Machine-learning estimates, not calculations

## monoclinic HfO2, Si_Hf-Li_i pair
surrogate HSE06 results
remark: shallow levels aren't counted
location of ε(0/-1) above the valence band edge: 4.63 eV

## ZrO2, As_O-V_O pair with charge -1, tetragonal
ML-estimated HSE06 results
kinetic barrier to long-range diffusion: 3.68 eV

## zinc-blende ZnSe, Si occupying one Se site and substitutional O on the Se site side by side
surrogate HSE06 results
remark: shallow levels aren't counted
position of the 0/-1 level above the VBM: 1.19 eV

## TiO2 in P42/mnm, As_O with a neighbouring V_O in charge state -1, rutile
ML-estimated HSE06 results
long-range migration barrier: 2.69 eV

## theta-Al2O3, nearest-neighbor pair of an extra, interstitial carbon atom and a P_O substitution
ML-HSE06 results
pair binding energy for a Fermi level at the conduction band's bottom: -0.37 eV

## α-quartz SiO2 in P3221, Fe_i-Li_i pair
ML-predicted HSE06 results
remark: shallow levels aren't counted
location of ε(+1/-1) above the valence band edge: 6.43 eV

## diamond cubic Si in Fd-3m, complex of a copper interstitial and interstitial nitrogen
ML-estimated HSE06 results
remark: shallow levels aren't counted
+1/0 thermodynamic level (from VBM): 0.14 eV

## rutile GeO2 in P42/mnm, F_i-Mn_i complex
ML-estimated HSE06 results
remark: shallow levels aren't counted
thermodynamic +2/+1 level above the valence band: 1.5 eV

## bixbyite Sc2O3, interstitial Ge in charge state +2
estimated r2SCAN results
diffusion barrier: 1.65 eV

## WSe2 in P63/mmc, Ge in interstitial configuration [+2], bulk 2H
estimated HSE06 results
migration energy: 1.39 eV

## rhombohedral LaAlO3 in R-3c, complex of a Nb_Al substitution and a H interstitial
ML-estimated HSE06 results
complex binding energy, Nb_Al(+2) + H_i(+1) → Nb_Al–H_i(+3): -0.15 eV

## rutile SnO2, nearest-neighbor pair of Si replacing a Sn atom and P in place of one O atom
estimated HSE06 results
complex binding energy for total charge 0: 0.86 eV

## HfZrO4 in Pc, W atom occupying a Hf site beside Al on the Hf site, an ordered alloy
ML-HSE06 results
remark: shallow levels aren't counted
ε(+2/+1) − E_V: 0.73 eV

## wurtzite AlN, substitutional P on the Al site in the first coordination shell of Zn occupying one Al site
ML-HSE06 results
binding energy when E_F lies at mid-gap: 1.22 eV

## 4H-SiC in P63mc, N_i interstitial beside Be at a Si site
ML-predicted HSE06 results
fixed-charge binding energy for Be_Si(-1) + N_i(0) → Be_Si–N_i(-1): 2.4 eV

## AlAs in F-43m, Zn migration by the interstitial mechanism, zinc-blende, charge +2
ML-estimated r2SCAN results
kinetic barrier to long-range diffusion: 0.53 eV